To the reader: each result here is what a machine-learned model estimates the named functional would give, not a calculation or measurement. Some random noise has been added.

In the ML-HSE06 description of a single N interstitial next to a single W atom replacing Be in wurtzite BeO, the neutral complex binding energy is 7.21 eV.
The defect-defect binding energy for a pair of adjacent defects in bulk 2H-WSe2 comprising Ta on the W sublattice and a single H interstitial (remark: all defects neutral), according to ML-HSE06, is 1.53 eV.
With ML-HSE06, the binding energy (drop in energy from two distant neutral defects to one neutral pair) for an adsorbed Nb atom adjacent to Cl on the S sublattice in monolayer MoS2 is 2.6 eV.
Our ML-HSE06 estimate of the pair binding strength (energy by which the neutral pair lies below its separate neutral constituents) for the first-neighbour pair formed by Br on a host lattice site and a single Co atom replacing C in diamond is about 5.26 eV.
Turning to the 1NN complex of O on the P sublattice with a single N interstitial in zinc-blende InP, the ML-HSE06 binding energy (cost of moving the two defects far apart, all species neutral) amounts to 1.83 eV.
The ML-HSE06 data give the binding energy (cost of moving the two defects far apart, all species neutral) for the nearest-neighbour configuration of a vacancy left by a missing Ga atom and a single Bi atom replacing As in InGaAs2 as about 0.66 eV.
The pairing energy (isolated neutral defects minus neutral pair, positive if bound) obtained with ML-HSE06 for La substituting for Mo paired with the Nb_Mo substitutional defect at nearest-neighbour distance in monolayer MoS2 is about 0.9 eV.
In this work, the pair binding energy (neutral charge states, negative if unbound) for Cl at a site normally held by O with the Fe interstitial as its nearest neighbour in monoclinic ZrO2 at the ML-HSE06 level is -0.16 eV.
In the case of a defect pair in BN (P63/mmc) with As substituting for N next to the W_B substitutional defect, the pair binding strength (energy by which the neutral pair lies below its separate neutral constituents) from ML-HSE06 is about 1.73 eV.
